Estimated by a model fitted to DFT

Within estimated r2SCAN+rVV10, I4/m Zr5Te4(110) on Fd-3m LaRu2(100) is found to have an interfacial work of separation of 1.85 J/m². P-3m1 SrZn2P2(0001) on Fd-3m Ge(111) was studied in estimated r2SCAN+rVV10, where its interfacial work of separation equals 1.35 J/m². an antifluorite Rh2P(111)/body-centered cubic Mo(110) junction was studied in estimated r2SCAN+rVV10, where its interfacial work of separation equals 3.82 J/m². a tetragonal CuAl2(211)/SiC(110) (F-43m) junction was studied in estimated r2SCAN+rVV10 (remark: this method failed a lab check: work of separation), where its interfacial work of separation equals 2.79 J/m². Within estimated r2SCAN+rVV10, an orthorhombic PdSi(111)/hexagonal MoS2(0001) junction (remark: this method failed a lab check: work of separation) is found to have an interfacial work of separation of 0.77 J/m². a rhombohedral PdCoO2(01-12)/MAX-phase Zr2InN(0001) junction was studied in estimated r2SCAN+rVV10, where its interfacial work of separation equals 4.27 J/m². a cubic Fe(100)/cubic SrHg(111) junction was studied in estimated r2SCAN+rVV10, where its interfacial work of separation equals 1.87 J/m². Within estimated r2SCAN+rVV10, Pb(111)/Pd-terminated delafossite-type PdCoO2(0001) (remark: this method has passed no lab check, and failed one on pairs that react) is found to have an interfacial work of separation of 3.32 J/m². Within estimated r2SCAN+rVV10, P6/mmm BaAg5(10-10) on P-3m1 Ag2BaS2(0001) (remark: this method failed a lab check: work of separation) is found to have an interfacial work of separation of 1.42 J/m². an α-CaF2(110)/tetragonal Ca4As2O(001) junction was studied in estimated r2SCAN+rVV10, where its interfacial work of separation equals 0.65 J/m². a cubic NbC(100)/cubic Ir(100) junction was studied in estimated r2SCAN+rVV10, where its interfacial work of separation equals 3.64 J/m². P-6m2 NbN(10-11) on Cmcm BaZnOS(001) was studied in estimated r2SCAN+rVV10 (remark: this method failed a lab check: work of separation), where its interfacial work of separation equals 1.32 J/m². Within estimated r2SCAN+rVV10, a tetragonal Nb5Ge3(110)/hexagonal Ti(0001) junction is found to have an interfacial work of separation of 4.49 J/m². a t-ZrO2(100)/orthorhombic PtO2(100) junction was studied in estimated r2SCAN+rVV10, where its interfacial work of separation equals 1.86 J/m². Within estimated r2SCAN+rVV10, a fluorite-type PtIn2(111)/orthorhombic ZnSb(001) junction (remark: this method failed a lab check: work of separation) is found to have an interfacial work of separation of 1.01 J/m². Within estimated r2SCAN+rVV10, an orthorhombic RuGa2(010)/rhombohedral BaGeF6(11-20) junction is found to have an interfacial work of separation of 0.41 J/m². a low-pressure Mg3BN3(10-10)/trigonal MgI2(0001) junction was studied in estimated r2SCAN+rVV10, where its interfacial work of separation equals 0.25 J/m². Within estimated r2SCAN+rVV10, I-42d SiO2(101) on R-3c GaF3(0001) is found to have an interfacial work of separation of 2.75 J/m². a tetragonal HgCdTe2(001) [zincblende (100)]/orthorhombic KO(010) junction was studied in estimated r2SCAN+rVV10, where its interfacial work of separation equals 0.51 J/m². Within estimated r2SCAN+rVV10, a rhombohedral Ca2PI(0001)/rhombohedral Ga2O3(0001) junction is found to have an interfacial work of separation of 0.24 J/m². Within estimated r2SCAN+rVV10, Re(0001)/C49-type HfSi2(101) (remark: this method has passed no lab check, and failed one on pairs that react) is found to have an interfacial work of separation of 3.72 J/m². a cubic ScB12(111)/MgCu2-type ZrW2(111) junction was studied in estimated r2SCAN+rVV10, where its interfacial work of separation equals 7.47 J/m². a trigonal PtSe2(0001)/anti-K2NiF4-type Ca4Bi2O(001) junction was studied in estimated r2SCAN+rVV10 (remark: this method failed a lab check: work of separation), where its interfacial work of separation equals 0.66 J/m². Im-3m Ta(111) on Im-3m Fe(100) was studied in estimated r2SCAN+rVV10, where its interfacial work of separation equals 4.61 J/m². Within estimated r2SCAN+rVV10, a face-centered cubic Al(110)/L12 PaIr3(100) junction is found to have an interfacial work of separation of 5.38 J/m². a zircon GdVO4(100)/cubic Cs2PbCl6(111) junction was studied in estimated r2SCAN+rVV10, where its interfacial work of separation equals 0.54 J/m². Within estimated r2SCAN+rVV10, a tetragonal Ni2B(211)/B2 NdZn(100) junction is found to have an interfacial work of separation of 3.47 J/m². Within estimated r2SCAN+rVV10, a monoclinic NbTe2(20-1)/D019 Ti3Al(0001) junction is found to have an interfacial work of separation of 1.79 J/m². P63/mmc PtSn(10-11) on Pm-3m YPd3(110) was studied in estimated r2SCAN+rVV10, where its interfacial work of separation equals 3.04 J/m². Within estimated r2SCAN+rVV10, Fm-3m Ir2P(110) on Cmcm Nb2B3(010) is found to have an interfacial work of separation of 4.48 J/m². Within estimated r2SCAN+rVV10, I4mm BaSrTi2O6(100) [perovskite (110)] on P-4m2 AlInP2(100) [zincblende (110)] is found to have an interfacial work of separation of 1.69 J/m². Within estimated r2SCAN+rVV10, an orthorhombic RuB2(001)/TiO2(110) (P42/mnm) junction (remark: this method failed a lab check: work of separation) is found to have an interfacial work of separation of 1.23 J/m².